Estimates from a network trained on simulations for possibly hypothetical materials (not calculations):

Er5(BO3)2Cl9 [C2/c] / ML-r²SCAN / conduction-band effective mass: 2.63 m0
ZrPtO4 [Cmmm, no. 65] / ML-r²SCAN / conduction-band effective mass: 0.56 m0